According to ML-HSE06, FrYCr2F10 (No. 7) has a birefringence δ of 0.020.
At the ML-r²SCAN+rVV10 level, BaAuSe3 (P21/m) shows an imaginary permittivity ε″ at 633 nm of 3.9.
At the ML-r2SCAN level, Ca2Sc4Co3Ni3 (No. 194) shows a visible transmittance T_vis at a film thickness of 10 nm of 25.1 %.
At the ML-r²SCAN+rVV10 level, Fr2PtSe2 (Pn-3) shows an energy separation between the two highest valence bands of 0.182 eV.
According to ML-r²SCAN+rVV10, Hg3AsS4Br (Cmm2) has a phonon contribution to the Helmholtz free energy (T = 50 K) of 26.2 meV/atom.
At the ML-r2SCAN level, Sc2MgBi5 (Amm2) shows an imaginary permittivity ε″ at 633 nm of 26.7.
At the ML-r2SCAN level, La16Bi3As3C2S6 (No. 166) shows a Poisson coefficient of 0.261.
At the ML-r²SCAN+U and HSE06 level, FeGa2(VO4)3 (C2) shows a refractive index (RI) of 1.84.
At the ML-r2SCAN level, Hf3Mn2Si3 (No. 63) shows an imaginary permittivity ε″ at 633 nm of 19.8.
At the ML-r2SCAN level, MnSi3 (P-1) shows a magnitude of the spin polarisation P at the Fermi energy of 16.1 %.
According to ML-r2SCAN, MgZn4B4 (No. 86) has a reflectivity (550 nm) of 53.5 %.
At the ML-r2SCAN level, VPd3Cu2 (No. 123) shows a transverse acoustic velocity of 2.46 km/s.